A fitted model's guesses for known or invented materials (not calculations).

Within ML-r2SCAN+U, Ca5Al2CoO9 (space group C2/m) (at 300 K) is found to have a κL (isotopically pure) of 3.0 W/(m·K).
cubic HfInLiPt (space group No. 216) (temperature: 300) was studied in ML-r²SCAN, where its isotope-pure κph at T = 300 K, averaged over directions (BTE, r2SCAN) equals 10 W/(m·K).
Within ML-r²SCAN, triclinic Cs₆F₁₃H₇Sb₂ (space group No. 1) (at a temperature of 300 K) is found to have a κL (isotopically pure) of 0.4 W/(m·K).
tetragonal Fr₂PbSi (space group No. 122) (temperature: 300) was studied in ML-r²SCAN, where its isotope-pure κph at T = 300 K, averaged over directions (BTE, r2SCAN) equals 0.25 W/(m·K).
BeScAlZrO6 (space group P21/c) was studied in ML-r²SCAN, where its isotope-pure κph at T = 300 K, averaged over directions (BTE, r2SCAN) equals 7 W/(m·K).
orthorhombic cadmium diphosphide (space group No. 33) (temperature: 300) was studied in ML-r²SCAN, where its isotope-pure κph at T = 300 K, averaged over directions (BTE, r2SCAN) equals 9 W/(m·K).
Within ML-r2SCAN+rVV10, TlLaSe2 (space group R-3m) (at 300 K) is found to have a κL (isotopically pure) of 1.3 W/(m·K).
Within ML-r2SCAN+rVV10, monoclinic Mg₂Na₂S₆U (space group No. 12) (at a temperature of 300 K) is found to have a κL (isotopically pure) of 2.3 W/(m·K).